Predictions of a model fitted to DFT for possibly hypothetical materials (not first-principles results):

Ge4Se2S15 (space group P3m1), temperature: 300 by ML-r²SCAN+rVV10 → κ$_L$ (avg., isotopically pure, 300 K, r2SCAN-BTE) 2.13 W/m·K
Ag$_2$CaGeTe$_4$ (space group I-42m) by ML-DFT-r2SCAN → κ$_L$ (avg., isotopically pure, 300 K, r2SCAN-BTE) 0.46 W/m·K
C$_2$H$_6$O$_6$Sr (space group P2$_1$2$_1$2$_1$), at 300 K by ML-DFT-r2SCAN → lattice thermal conductivity κ$_{pure}$ of isotopically pure material 1.29 W/m·K
KTaSiO$_5$ (space group C2/c) by ML-r²SCAN+rVV10 → κ$_L$ (avg., isotopically pure, 300 K, r2SCAN-BTE) 3.9 W/m·K
Pd(SO$_3$)$_2$ (space group P2$_1$/c), at 300 K by ML-r²SCAN+rVV10 → lattice thermal conductivity κ$_{pure}$ of isotopically pure material 6.1 W/m·K
LiGaSiS$_4$ (space group I-4) by ML-DFT-r2SCAN → κ$_L$ (avg., isotopically pure, 300 K, r2SCAN-BTE) 9.5 W/m·K
PdAlTaO$_6$ (space group P4$_2$nm), at 300 K by ML-DFT-r2SCAN → lattice thermal conductivity κ$_{pure}$ of isotopically pure material 15.9 W/m·K
Be$_2$ZnCd$_9$Te$_{12}$ (space group P-43m), at 300 K by ML-r²SCAN+rVV10 → lattice thermal conductivity κ$_{pure}$ of isotopically pure material 3.5 W/m·K
Tl6Se2S (space group C2/m), at 300 K by ML-r²SCAN+rVV10 → lattice thermal conductivity κ$_{pure}$ of isotopically pure material 0.51 W/m·K
PbBaF6 (space group R-3), at 300 K by ML-DFT-r2SCAN → lattice thermal conductivity κ$_{pure}$ of isotopically pure material 1.46 W/m·K
K$_2$BeSnTe$_4$ (space group I-42m), temperature: 300 by ML-r²SCAN+rVV10 → κ$_L$ (avg., isotopically pure, 300 K, r2SCAN-BTE) 1.55 W/m·K
Pb3P4O9 (space group R3m), temperature: 300 by ML-DFT-r2SCAN → κ$_L$ (avg., isotopically pure, 300 K, r2SCAN-BTE) 0.82 W/m·K